Approximate values from a learned model for materials that may not exist (not simulated directly):

We ran ML-r2SCAN on FrAg(ClO2)2 [No. 43] and found that its high-frequency dielectric constant is 2.96.

When NiTiNbO6 [No. 102] is calculated with ML-r2SCAN+U and HSE06, the high-frequency dielectric constant is 6.75.